P_S in magnesium sulfide (R3m, no. 160) was studied in ML-r²SCAN with HSE06 band edges (remark: further charges may be stable), where its (+1/0) defect level above the top of the valence band equals 1.32 eV.

Pt_Ca in NiSc2Ca7Sb14O32 (Cm, no. 8) was studied in ML-HSE06 hybrid DFT (remark: further charges may be stable), where its (+1/0) defect level above the top of the valence band equals 0.89 eV.

Pm_Ca in Al2Ca3Si3O12 (Ia-3d, no. 230) was studied in ML-HSE06 hybrid DFT (remark: further charges may be stable; 4f levels left out), where its (+1/0) defect level above the top of the valence band equals 6.09 eV.

Within ML-HSE06 hybrid DFT, Eu on Zn's site in MgCdZn2Se4 (I-42m) (remark: further charges may be stable) is found to have a (+1/0) defect level above the top of the valence band of 0.62 eV.

Within ML-HSE06 hybrid DFT, N_O in ordered inverse spinel magnesium orthotitanate (remark: further charges may be stable) is found to have a (+1/0) defect level above the top of the valence band of 1.80 eV.

Within ML-HSE06 hybrid DFT, S_i in Sc2MnS4 (C2/m, no. 12) (remark: further charges may be stable) is found to have a (+1/0) defect level above the top of the valence band of 0.32 eV.

W on Y's site in Y6WO12 (Cm) was studied in ML-r²SCAN with HSE06 band edges (remark: further charges may be stable), where its (+1/0) defect level above the top of the valence band equals 3.63 eV.

V_Na in NaLa3GeS7 (P6_3, no. 173) was studied in ML-DD-RSH-CAM (remark: further charges may be stable), where its (+1/0) defect level above the top of the valence band equals 0.55 eV.

Within ML-HSE06 hybrid DFT, C_N in AlZn2O2N (Cmc2_1, no. 36) (remark: further charges may be stable) is found to have a (+1/0) defect level above the top of the valence band of 0.92 eV.

O_i in GaY3O6 (Cmc2_1, no. 36) was studied in ML-r²SCAN with HSE06 band edges (remark: further charges may be stable), where its (+1/0) defect level above the top of the valence band equals 0.94 eV.

Within ML-HSE06 hybrid DFT, V_S in Ba3Sb2S7 (C2/c, no. 15) (remark: further charges may be stable) is found to have a (+1/0) defect level above the top of the valence band of 0.66 eV.

V_Tb in TbCN2F (Cmcm, no. 63) was studied in ML-HSE06 hybrid DFT (remark: further charges may be stable; 4f levels left out), where its (+1/0) defect level above the top of the valence band equals 0.84 eV.

Within ML-HSE06 hybrid DFT, interstitial O in Sr2SnO4 (I4/mmm) (remark: further charges may be stable) is found to have a (+1/0) defect level above the top of the valence band of 0.76 eV.

Within ML-HSE06 hybrid DFT, Si on Al's site in Ca3Al2P4 (C2/c) (remark: further charges may be stable) is found to have a (+1/0) defect level above the top of the valence band of 1.80 eV.

Sr on Ba's site in Sr2BaTeO6 (I4/m) was studied in ML-HSE06 hybrid DFT (remark: further charges may be stable), where its (+1/0) defect level above the top of the valence band equals 0.59 eV.

Within ML-r²SCAN with HSE06 band edges, Ni_Zn in ZnBe9GeN8 (R3, no. 146) (remark: further charges may be stable) is found to have a (+1/0) defect level above the top of the valence band of 1.02 eV.